{"formula": "Ca3Zn2Sn3", "sg": "Cmcm", "case": "(010) surface", "xc": "an ML model of the study of adsorption in HSE06 (starting from r2SCAN's structures)", "S adsorption energy (HSE06) [eV]": -1.6}
{"formula": "BaBeSi", "sg": "P63/mmc", "case": "(21-30) surface", "xc": "ML-r2SCAN", "E_ads(F) from r2SCAN [eV]": -2.7}
{"formula": "VNbYNO₅(100) surface", "sg": "P2₁/c, no. 14", "xc": "an ML model of the study of adsorption in HSE06 (starting from r2SCAN's structures)", "CO adsorption energy (HSE06) [eV]": -0.4}
{"formula": "ScRu2In", "sg": "Cmme", "case": "(112) surface", "xc": "ML-r2SCAN", "NH₃ adsorption energy using the regularized-restored SCAN (r²SCAN) functional [eV]": -1.1}